{"compound": "junction between Al0.0625Ga0.9375As0.5P0.5 and InxGa1−xP (x = 0.375), strained to GaAs (110)", "method": "ML-HSE06 + spin-orbit coupling", "remark": "this method failed a lab check", "VBO (first layer relative to the second layer) [eV]": 0.24}
{"compound": "Mn2CoIr", "space_group": "#160", "method": "ML-r2SCAN", "remark": "without LO-TO splitting", "maximum zone-center phonon frequency (no LO-TO splitting) [1/cm]": 259}
{"compound": "Ni(001) on top of HfN(110)", "method": "ML-r2SCAN+rVV10", "remark": "this method failed a lab check", "ideal work of separation [J m⁻²]": 4.00}
{"compound": "Ba8Ca2MnN8", "space_group": "#115", "method": "ML-PBEsol", "incompressibility [GPa]": 45.6}
{"compound": "Cs8Ni3O8", "space_group": "#12", "method": "ML-r2SCAN+U", "remark": "without LO-TO splitting", "maximum zone-center phonon frequency (no LO-TO splitting) [1/cm]": 777}
{"compound": "KZnF3(100) (Pm-3m) on top of LaBi(100) (Fm-3m)", "method": "ML-r2SCAN+rVV10", "remark": "this method failed a lab check", "ideal work of separation [J m⁻²]": 1.14}
{"compound": "Ca3Ag2Zn", "space_group": "Cmmm", "method": "ML-r2SCAN", "average linear thermal expansivity at T = 300 K [ppm/°C]": 20.0}
{"compound": "CaGeRh", "space_group": "#74", "system": "(110) face", "method": "ML-r2SCAN", "energy of adsorption of H2O (r²SCAN meta-GGA) [eV]": -0.86}